Properties predicted by machine learning for possibly hypothetical materials

We ran ML-DFT-r2SCAN on Y5Rh4Ir in P4/mmm and found that its unscreened free-electron (Drude) plasma energy is 4.09 eV.

When orthorhombic Ru-In compound RuIn6 in Cmcm, orthorhombic is calculated with ML-DFT-r2SCAN, the unscreened free-electron (Drude) plasma energy is 3.88 eV.